| Compound | Symmetry | Theory | V/N [A^3/atom] |
|---|---|---|---|
| In2Ni2Al2O9 (indium nickel aluminum oxide) | P1 | ML-r2SCAN | 10.20 |
| ZrNiCuAl intermetallic | F-43m | ML-r2SCAN | 14.5 |